Neither calculated nor measured, every value below is a machine-learned model's estimate of what the named method would find. Some random noise has been added.

ML-r2SCAN puts the segregation energy per atom (most stable interface position minus a position inside the semiconductor) for Al at a site normally held by Ge at the Ti2N (relaxed from COD 1100031)/Ge (100) interface (remark: an idealized interface) at -0.7 eV.
With the ML-r2SCAN functional, the best-site segregation energy for an interface between Ta and Si (110) containing a single Sc interstitial (remark: an idealized interface) works out to -2.3 eV.
Here the segregation energy per atom (most stable interface position minus a position inside the semiconductor) for the In_Si substitutional defect placed at the TiIr3-on-Si (100) interface (remark: an idealized interface) is given by ML-r2SCAN as -1.2 eV.
As for the Ca (fcc)/Si (100) heterointerface hosting the H_i defect (remark: an idealized interface), the segregation energy per atom (most stable interface position minus a position inside the semiconductor) with ML-r2SCAN comes out at -2.0 eV.
Within ML-r2SCAN, the interfacial segregation energy for a substitutional Be atom at an interface site in the Hf2Si/SiGe (100) stack (remark: an idealized interface) comes to -1.2 eV.
The ML-r2SCAN value of the interface segregation energy (lowest-energy interface site minus semiconductor bulk site) for a substitutional B atom at the boundary between Ge (100) and a film of Sc5Si3 (remark: an idealized interface) is -0.6 eV.
We report the ML-r2SCAN segregation energy for one Pt atom in an interstitial position at the buried interface of Bi-covered Ge (111) (remark: an idealized interface) as about -1.30 eV.
Property: segregation energy (best interface site versus semiconductor bulk, negative values favour pile-up); system: the Bi-on-Si substitution in the interfacial region of IrSi/Si (110) (remark: an idealized interface); ML-r2SCAN value: -0.6 eV.
Property: best-site segregation energy; system: an interstitial O atom at the plane of contact between Re (hcp) and Si (100) (remark: an idealized interface); ML-r2SCAN value: -0.5 eV.
Going by ML-r2SCAN, the dopant segregation energy for an interface between TiB2 and Si (111) containing an extra Na atom between lattice sites (remark: an idealized interface) should be -0.59 eV.
With exchange and correlation described by ML-r2SCAN, the solute segregation energy (energy with the dopant at its preferred interface site less that with it in the semiconductor) for substitutional Sb at the plane of contact between a-SrO and SiGe (100) (remark: an idealized interface; a learned potential made the glass) is -0.41 eV.
Our ML-r2SCAN estimate of the bulk-to-interface transfer energy (dopant energy at the best interface site minus that in the semiconductor) for one Cl atom in an interstitial position where Cr3Si meets Si (110) (remark: an idealized interface) is -3.5 eV.
This section concerns the Co/Si (100) heterointerface hosting a single Pd interstitial (remark: an idealized interface), whose solute segregation energy (energy with the dopant at its preferred interface site less that with it in the semiconductor) in ML-r2SCAN is -1.78 eV.
Evaluating the interfacial segregation energy for Al substituting for Si at the boundary between SiGe (100) and a film of La5Si3 (remark: an idealized interface) with ML-r2SCAN gives -1.4 eV.
The ML-r2SCAN prediction for the dopant segregation energy of Bi at a site normally held by Si at the Zr3Cu4Si2/Si (110) interface (remark: an idealized interface) is about -1.0 eV.
Within ML-r2SCAN, the minimum segregation energy (interface minus semiconductor interior, at the most favourable site) for interstitial Cr at the interface that Ge (110) forms with Pt (remark: an idealized interface) comes to about -2.8 eV.
The short answer is that the ML-r2SCAN minimum segregation energy (interface minus semiconductor interior, at the most favourable site) for the CrGe/Si (111) interface with N on the Si sublattice (remark: an idealized interface) is about -2.68 eV.
